Machine-learning estimates, not calculations

[estimated HSE06] sinoite (Si2N2O), nearest-neighbor V_O–La_Si pair: association energy (Fermi energy at mid-gap, > 0 is attractive) = 1.5 eV
[ML-estimated HSE06] wurtzite GaN, nearest-neighbor V_N–V_N pair (remark: shallow levels aren't counted): transition level ε(2+/1+) measured from the VBM = 2.4 eV
[surrogate r2SCAN] WSe2 in No. 194, migration of the Fe interstitial, bulk 2H, doubly positive: migration barrier = 1 eV
[estimated HSE06] 2H-WS2 in No. 194, nearest-neighbor Co_i–Y_W pair: association energy (Y_W[2−] + Co_i[1+] → (Y_W–Co_i)[1−], > 0 is attractive) = 1.17 eV
[ML-HSE06] beta-Ga2O3, nearest-neighbor Ga_O–Cu_Ga pair (remark: shallow levels aren't counted): transition level ε(3+/2+) measured from the VBM = 2.35 eV
[ML-estimated HSE06] diamond-cubic Ge, nearest-neighbor Te_Ge–In_Ge pair: association energy (Fermi energy at mid-gap, > 0 is attractive) = 0.89 eV
[ML-estimated r2SCAN] HfO2 in No. 29, migration of the Si interstitial, polar orthorhombic, doubly positive: migration barrier = 1.71 eV
[ML-r2SCAN] NiSi2 in No. 225, diffusion of Ni-site Sb via Ni vacancies, fluorite-type: migration barrier = 3.39 eV
[estimated HSE06] diamond cubic Si, nearest-neighbor Cr_i–C_i pair (remark: shallow levels aren't counted): transition level ε(1+/0) measured from the VBM = 0.25 eV
[surrogate HSE06] zinc-blende GaAs in F-43m, Na on Ga's site next to interstitial O: association energy (neutral defects, > 0 is attractive) = 0.68 eV
[ML-HSE06] β-Si3N4, nearest-neighbor K_i–P_N pair (remark: shallow levels aren't counted): transition level ε(1+/1−) measured from the VBM = 4.43 eV
[surrogate HSE06] 4H-SiC in No. 186, nearest-neighbor F_i–As_C pair: association energy (neutral defects, > 0 is attractive) = 3.78 eV
[ML-predicted HSE06] 2H-MoS2, nearest-neighbor Li_i–La_Mo pair: association energy (Fermi energy at the conduction band edge, > 0 is attractive) = 0.46 eV
[ML-predicted HSE06] bixbyite In2O3 in Ia-3, Si on O's site next to a vacancy of In (remark: shallow levels aren't counted): transition level ε(5+/3+) measured from the VBM = 1.4 eV
[ML-predicted HSE06] ZnTe in No. 216, migration of the H interstitial, zinc-blende, singly negative: migration barrier = 0.87 eV
[estimated HSE06] CaF2 in No. 225, nearest-neighbor Na_i–Si_Ca pair (remark: shallow levels aren't counted): transition level ε(1−/3−) measured down from the CBM = 0.47 eV